Learned estimates of DFT results for real and hypothetical materials

amorphous Hf57Al22Zr16Si5 oxide / ML-r2SCAN+rVV10 (remark: a learned potential made the glass) / energy of formation: -3.6 eV atom⁻¹
monoclinic Rb3NaIrO4 (space group C2/c) / ML-DFT (r2SCAN) / electron effective mass m*: 21 m0
In0.6875Al0.0625Ga0.25As/Zn0.125Cd0.25Mg0.625Se interface grown on GaAs(001) / ML-HSE06+SOC (remark: this method failed a lab check) / valence band offset (first layer relative to the second layer): 1.5 eV
a-Bi0.49Pb0.32Ba0.19O1.245 / ML-r2SCAN+rVV10 (remark: a learned potential made the glass) / Young's modulus (Y): 30 GPa
amorphous SiO2/HfO2 with an oxide layer of 50% Dy and 50% Ta / ML-DFT (r2SCAN) (remark: a learned potential made the glass; this method failed a lab check; the HfO2 is largely crystalline) / change in threshold voltage: -0.18 V
orthorhombic CdAlAsSe (space group Pmn2_1), at T = 300 K / ML-r2SCAN+rVV10 / lattice thermal conductivity κ_pure of isotopically pure material: 7 W/mK
monoclinic ZnGa2GeN4(31-1) surface (space group C2/m) / ML-DFT (r2SCAN) / surface energy γ: 1.7 J/m²
hexagonal Mg2CuGe3 (space group P6/mmm) / ML-DFT (r2SCAN) / intrinsic resistivity at 300 K: 24 μΩ·cm